Ba₇Ca₂O₉ in No. 10; ML-HSE06 hybrid DFT; predicted band gap 3.35 eV
RhAl2 in Ia-3d, (211) surface; ML-r2SCAN meta-GGA; E_vac − EF 4.30 eV
GeIn₃Ti₁₂ (010) in No. 47; ML-r2SCAN meta-GGA; E_vac − EF 3.89 eV
trigonal BaMg₂P₂(0001)/AlTe(0001) (P6₃/mmc) heterointerface; ML-r²SCAN+rVV10 with HSE06 band edges; valence-band offset (film minus the substrate) 0.81 eV